Surrogate-model predictions

Formula	Space group	System	Theory	Remark	Result
indium gallium zinc oxide InGaZnO4	P2/m, #10	Si substitutional on Ga adjacent to a Nb substitutional on In (SiGa–NbIn), an ordered alloy	ML-HSE06	-	E_bind (Nb_In²⁺ + Si_Ga¹⁺ → (Nb_In-Si_Ga)³⁺, positive means attraction) -0.42 eV
hafnium zirconium oxide HfZrO4	Pc, #7	Sc substitutional on Zr adjacent to a Li substitutional on Zr (ScZr–LiZr), an ordered alloy	ML-HSE06	-	E_bind (Li_Zr³⁻ + Sc_Zr¹⁻ → (Li_Zr-Sc_Zr)⁴⁻, positive means attraction) -0.37 eV
zinc-blende ZnS	F-43m	F on S's site next to La on Zn's site	ML-HSE06	-	E_bind (F_S¹⁻ + La_Zn¹⁺ → (F_S-La_Zn)⁰, positive means attraction) 1.5 eV
3C-SiC	-	migration of the K_Si–V_Si pair, -2 charge state	ML-r²SCAN	-	migration barrier 3.99 eV
polar orthorhombic HfO2	-	interstitial Ru (Ru_i) diffusion, +1 charge state	estimated r²SCAN	-	migration barrier 2.55 eV
corundum Al2O3	-	interstitial N (N_i) diffusion, +1 charge state	estimated r²SCAN	-	migration barrier 2.75 eV
β-Ga2O3	C2/m	Hf on Ga's site next to interstitial Be	ML-HSE06	shallow levels aren't counted	(3+/1+) charge transition level below the CBM 0.57 eV
aluminum arsenide AlAs	-	migration of the Si_Al–V_Al pair, -2 charge state	ML-predicted r²SCAN	-	migration barrier 2.32 eV
α-quartz SiO2	-	interstitial Cu atom adjacent to a Si-site vacancy (Cu_i–V_Si)	ML-HSE06	-	E_bind (V_Si⁴⁻ + Cu_i¹⁺ → (V_Si-Cu_i)³⁻, positive means attraction) 5.4 eV
zinc-blende SiGe	F-43m	Be on Ge's site next to interstitial Cu, an ordered alloy	ML-estimated HSE06	-	E_bind (neutral pair from neutral constituents, positive means attraction) 2.11 eV
monoclinic ZrO2	P21/c	W on Zr's site next to interstitial H	surrogate HSE06	shallow levels aren't counted	(2−/3−) charge transition level above the VBM 5.14 eV
orthorhombic Si2N2O	-	interstitial Cu (Cu_i) diffusion, +2 charge state	ML-r²SCAN	-	migration barrier 0.43 eV